Estimates from a network trained on simulations for materials that may not exist (not calculations).

monoclinic BaSr2Al2P4 [C2/m] by ML-r²SCAN+rVV10 → bulk modulus 52 GPa
orthorhombic Sc2ZrPd4Ge4 [Immm] by ML-r²SCAN → bulk modulus 142 GPa
tetragonal Ca8Al9Si3Pt16Rh4 [P-4m2] by ML-r²SCAN → bulk modulus 136 GPa
SrSeO4 [C2] by ML-r²SCAN → bulk modulus 54 GPa